Estimated by a model fitted to DFT

Q: What does surrogate HSE06 give for sulfur incorporated on the oxygen sublattice paired with iron at an interstitial site in sapphire (alumina)?
A: The binding energy (positive if they attract) (S_O(0) + Fe_i(0) → S_O–Fe_i(0)) is 0.35 eV.